Rough figures, taken from calculations and perturbed at random

compound & space group & case & functional & remark & result \\
\hline
cuprite Cu2O & - & V_Cu-V_O complex & approximate HSE06 & the host may rearrange around v_Cu(0) & binding energy with pair and constituents neutral -0.26 eV \\
HfSiO4 & I41/amd & Ge migration by the interstitial mechanism, zircon-type, charge 0 & approximate r2SCAN & The lowest form's or the saddle's largest moves, in the smaller cell and then in HSE06, add up to over 0.8 Å, so HSE06's value is less sure & kinetic barrier to long-range diffusion (along [0 0 1]) 0.65 eV \\
α-quartz SiO2 & P3221 & As_Si-C_O pair & approximate HSE06 & As_Si–C_O(-3) has rearranged away from the named sites; the host may rearrange around As_Si–C_O(-3); As_Si–C_O(-3) may not be converged; As_Si–C_O can rearrange into a lower defect & pair binding energy at total charge -3 -0.83 eV \\
β-Ga2O3 & - & first-neighbour pair formed by Al substituting for Ga and Zr on the Ga sublattice & approximate HSE06 & - & stabilization energy of the pair in Al_Ga(0) + Zr_Ga(+1) → Al_Ga–Zr_Ga(+1) 0.22 eV \\